Output of a DFT surrogate (not simulated directly).

ML-HSE06 + spin-orbit coupling gives the InAs$_{0.1875}$P$_{0.8125}$–Zn$_{0.375}$Cd$_{0.625}$Se heterointerface on GaSb(001) a predicted bandgap of Zn$_{0.375}$Cd$_{0.625}$Se of 1.41 eV.
ML-HSE06 + spin-orbit coupling gives the Si$_{0.21875}$Ge$_{0.6875}$Sn$_{0.09375}$–Si$_{0.71875}$Ge$_{0.28125}$ heterointerface on Si(001) a predicted bandgap of Si$_{0.71875}$Ge$_{0.28125}$ of 0.91 eV.
ML-HSE06 + spin-orbit coupling gives the CdS$_{0.25}$Te$_{0.75}$–CdTe heterointerface on GaSb(110) a predicted bandgap of CdTe of 1.13 eV.
ML-HSE06 + spin-orbit coupling predicts that the InP$_{0.4375}$Sb$_{0.5625}$–InSb heterointerface on InP$_{0.5}$Sb$_{0.5}$(110) has a predicted bandgap of InSb of 0.135 eV.